# Learned estimates of DFT results for known or invented materials (not simulated directly)

* monoclinic Ru5NiNb4 [C2/m]: ML-r2SCAN B0 250 GPa
* V9B2Se8 [R-3m]: ML-r2SCAN B0 59 GPa
* orthorhombic TaZrB4 [Cmmm]: ML-r2SCAN B0 268 GPa
* Ag3Au4 [Immm]: ML-r2SCAN B0 131 GPa